Machine-learning estimates, not calculations

* LiTl(110) [Pm3̄m]/SrSe(100) [Fm3̄m] interface: ML-predicted r2SCAN+rVV10 (remark: this method failed a lab check: work of separation) work of separation W_sep 0.51 J/m²